## Ti4CoTa3 (R-3m), (10-10) surface
ML-r2SCAN meta-GGA results
surface energy per unit area: 2.28 J/m^2